La6P3Se2S in P31m by ML-HSE06 hybrid DFT => predicted E_gap 0.00 eV
Na2Si4O9 in P2_1/c by ML-evGW0 => predicted E_gap 8.87 eV
H22C24S2N7 in Fddd by ML-HSE06 hybrid DFT => predicted E_gap 0.33 eV
Sb3SBr7 in P2_1/m by ML-HSE06 hybrid DFT => predicted E_gap 2.81 eV
Ti3ICl7 in P1 by ML-HSE06 hybrid DFT => predicted E_gap 1.72 eV
nickel osmium platinum selenide (NiOsPt3Se5) in Fm-3m by ML-HSE06 hybrid DFT => predicted E_gap 0.07 eV
yttrium scandium oxide (Y3ScO6) in R-3 by ML-HSE06 hybrid DFT => predicted E_gap 6.25 eV
C7H9IO3 in P2_12_12_1 by ML-HSE06 hybrid DFT => predicted E_gap 4.75 eV